Cu2(PO4)Br in P21/c, No. 14
functional: ML-r²SCAN+U
mean acoustic wave velocity: 3.0 km/s

HfCoCuZn2 in I-4m2, No. 119
functional: ML-r2SCAN
mean acoustic wave velocity: 2.5 km/s

BaPt2BiAs in P21/m, No. 11
functional: ML-r2SCAN
mean acoustic wave velocity: 1.7 km/s

BaTl2HfS4 in I222, No. 23
functional: ML-r²SCAN+rVV10
mean acoustic wave velocity: 1.4 km/s

Na2Ce(PO4)2 in I41/amd, No. 141
functional: ML-r2SCAN
mean acoustic wave velocity: 3.4 km/s

Sr2CaAsN in P4/mmm, No. 123
functional: ML-r²SCAN+rVV10
mean acoustic wave velocity: 3.7 km/s

BaAg2SiSe4 in I222, No. 23
functional: ML-r²SCAN+rVV10
mean acoustic wave velocity: 2.0 km/s

Y2AgSi in Amm2, No. 38
functional: ML-r2SCAN
mean acoustic wave velocity: 3.2 km/s

Y5Cr3O in I4/mcm
functional: ML-r2SCAN
mean acoustic wave velocity: 3.0 km/s

TiNiCuPd in Pmmm, No. 47
functional: ML-r2SCAN
mean acoustic wave velocity: 3.1 km/s

Ni9CoZn2 in P4/mmm, No. 123
functional: ML-r2SCAN
mean acoustic wave velocity: 3.5 km/s

ScTi4O5 in Immm, No. 71
functional: ML-r2SCAN
mean acoustic wave velocity: 5.3 km/s

Sr3Ge5 in P-62m, No. 189
functional: ML-r2SCAN
mean acoustic wave velocity: 2.8 km/s

Ta5MnMo6 in Immm, No. 71
functional: ML-r2SCAN
mean acoustic wave velocity: 2.9 km/s

Ca2Co(AsO4)2 in P-1, No. 2
functional: ML-r²SCAN+U
mean acoustic wave velocity: 3.2 km/s

Tb2Ir2Hg in Immm
functional: ML-r2SCAN
mean acoustic wave velocity: 1.8 km/s

V2TeSe6S2 in Cmmm, No. 65
functional: ML-r²SCAN+rVV10
mean acoustic wave velocity: 1.9 km/s

C12H12CoN2O6V2 in P-1
functional: ML-r²SCAN+rVV10
mean acoustic wave velocity: 2.5 km/s

Nb10Al2In3As5 in P63/mmc, No. 194
functional: ML-r2SCAN
mean acoustic wave velocity: 3.5 km/s

K2B6O9F2 in Cc, No. 9
functional: ML-r2SCAN
mean acoustic wave velocity: 3.4 km/s

MgCuHf in P4/nmm
functional: ML-r2SCAN
mean acoustic wave velocity: 2.6 km/s

Ba6Mg6In4Pt3Au2 in Pmma, No. 51
functional: ML-r2SCAN
mean acoustic wave velocity: 1.8 km/s

GaZn in P63/mmc, No. 194
functional: ML-r²SCAN+rVV10
mean acoustic wave velocity: 2.1 km/s

Zn2P2O7 in C2/c, No. 15
functional: ML-r2SCAN
mean acoustic wave velocity: 3.9 km/s